Estimates, from a fitted model

La$_{2}$InO$_{3}$ (Immm, No. 71) (room temperature) — ML-estimated formation enthalpy: -3.0 eV/atom
Tl$_{3}$Pd (room temperature) — ML-estimated formation enthalpy: -0.18 eV/atom
Fe$_{4}$C$_{3}$ (R-3m, No. 166) (room temperature) — ML-estimated formation enthalpy: 0.01 eV/atom